Estimates for ideal, clean interfaces

Formula, Functional, Interface separation energy [J/m²]
Fm-3m Ag(110) on Fm-3m ZrC(100), ML-r²SCAN+rVV10, 1.56
ZrPtGe (101) covered by Pd3Sn (100), ML-r²SCAN+rVV10, 3.6